Estimates from a network trained on simulations for real and hypothetical materials

Calculations on Sc4Bi2AsSe (P2/m) with ML-r2SCAN+rVV10 yield a shear elastic modulus of 48.0 GPa.

With ML-hybrid DFT (HSE06), we obtain for amorphous Sb39Ga18Te43 (remark: a learned potential made the glass) a predicted E_gap (excl. tail states) of 1.30 eV.

With ML-HSE06 + spin-orbit coupling, we obtain for a Zn0.1875Cd0.4375Mg0.375S/GaAs heterostructure, pseudomorphic on Ge(110) (remark: this method failed a lab check) a hole barrier from the first layer into the second layer of -1.87 eV.

With ML-r2SCAN+rVV10 with HSE06 band edges, we obtain for Y3TaO7(010) on a Xe(111) substrate a hole barrier from the film into the substrate of 1.58 eV.

Calculations on the (021) surface of KAsO2F2 (Cmmm) with ML-DFT (r2SCAN) yield a surface formation energy of 0.16 J m⁻².

Calculations on a-TiLaZrHfOx (Ti:La:Zr:Hf = 36:26:22:16) with ML-DFT (r2SCAN) (remark: a learned potential made the glass) yield a dielectric constant κ (static) of 24.3.

Calculations on the neutral tellurium vacancy in NaSr12La4Cu3Bi4Te12 (P1) (under tellurium-rich conditions) with ML-r2SCAN+rVV10 yield an E_form of 4.54 eV.

Calculations on Ag2AuTe5 (C2/m) with ML-DFT (r2SCAN) yield a shear elastic modulus of 15.0 GPa.

With ML-DFT (r2SCAN), we obtain for Sc2PtOs4IrAl2 (P4/mbm) a bulk modulus K of 237 GPa.

Calculations on the (110) surface of LiBiIrAl (F-43m) with ML-DFT (r2SCAN) yield a surface formation energy of 0.55 J m⁻².

Calculations on Sr6N2S3 (I4/m) with ML-r2SCAN+rVV10 (remark: without LO-TO splitting) yield a highest-frequency Γ mode without LO–TO splitting of 440 cm⁻¹.

With ML-DFT (r2SCAN), we obtain for a dilute Hf solute in Ga (Im-3m) a solution enthalpy referenced to the pure solute element of -0.94 eV.